Machine-learning estimates, not calculations

Formula	Space group	Case	Method	Migration barrier [eV]
zinc blende BAs	F-43m, No. 216	hafnium hopping between interstitial positions, q=+2	ML-DFT (r2SCAN)	2.65
ZnTe	F-43m	H migration by the interstitial mechanism, zinc-blende, charge -1	estimated hybrid DFT (HSE06)	0.85
α-quartz SiO₂	P3₂21, No. 154	migration of the I_O–V_O pair, q=+1	ML-DFT (r2SCAN)	4.72
wurtzite BeO	P6₃mc, No. 186	germanium hopping between interstitial positions, q=0	ML-DFT (r2SCAN)	0.86
Al2O3	C2/m	Sn migration by the interstitial mechanism, θ-phase, charge +2	ML-estimated DFT (r2SCAN)	1.19
TiN	-	migration of the Cu_N–V_N pair	ML-predicted DFT (r2SCAN)	3.42
monoclinic HfO₂	P2₁/c, No. 14	iron hopping between interstitial positions, q=+4	ML-estimated DFT (r2SCAN)	3.04
anatase TiO₂	I4₁/amd, No. 141	phosphorus hopping between interstitial positions, q=+3	ML-estimated DFT (r2SCAN)	1.83
GaP	F-43m	C migration by the vacancy mechanism, zinc-blende, on P's site, paired with a vacancy of P, charge +2	surrogate DFT (r2SCAN)	2.38
GaN	-	titanium hopping between interstitial positions, q=0	ML-hybrid DFT (HSE06)	1.81
tetragonal ZrO₂	P4₂/nmc, No. 137	gold hopping between interstitial positions, q=+1	ML-predicted hybrid DFT (HSE06)	1.08
orthorhombic Si₂N₂O	Cmc2₁, No. 36	palladium hopping between interstitial positions, q=+2	ML-predicted hybrid DFT (HSE06)	0.56